Surrogate-model predictions

compound; method; remark; work of separation [J/m²]
I4/mmm TiAl3(101) on Fm-3m Pt(100); ML-r2SCAN+rVV10; -; 5.2
Cmmm Nb5B6(010) deposited on Pa-3 RuTe2(110); ML-r2SCAN+rVV10; this method failed a lab check: work of separation; 3.4
K(110) on SnO2(110); ML-r2SCAN+rVV10; this method failed a lab check: a work of adhesion's change between two substrates; 1.5
P21/c Pb2O3(100) deposited on Pnma YScO3(100); ML-r2SCAN+rVV10; -; 1
P-6m2 TaN(10-10) deposited on F-43m InAs(110); ML-r2SCAN+rVV10; this method failed a lab check: work of separation; 0.6
I222 Ag2BaSnSe4(001) on R-3m SnSb2Te4(0001); ML-r2SCAN+rVV10; -; 0.2
I4/mmm In(001) deposited on F-43m CdSe(110); ML-r2SCAN+rVV10; this method failed a lab check: work of separation; 0.5
Fm-3m Al(100) deposited on P21/m Bi2In4S9(100); ML-r2SCAN+rVV10; this method failed a lab check: work of separation; 0.6
Fm-3m YSb(100) deposited on Fm-3m BaF2(111); ML-r2SCAN+rVV10; this method failed a lab check: work of separation; 0.7
Pm-3m YMg(110) on Pmc21 AlGaN2(100) [wurtzite (11-20)]; ML-r2SCAN+rVV10; this method failed a lab check: work of separation; 2.5
Fd-3m NdPt2(110) on F-43m InSb(110); ML-r2SCAN+rVV10; this method failed a lab check: work of separation; 1.9
I-4 ZnIn2Se4(100) deposited on Fd-3m C(100); ML-r2SCAN+rVV10; -; 1.5